Approximate values from a learned model for materials that may not exist (not simulated directly).

Calculations on Ti₆Al₂V₁₂ZnB₂C₁₅ in P4/mbm with ML-PBEsol yield a shear modulus of elasticity of 169 GPa.

Calculations on LaGaPdPt in Amm2 with ML-r²SCAN yield a shear modulus of elasticity of 31.3 GPa.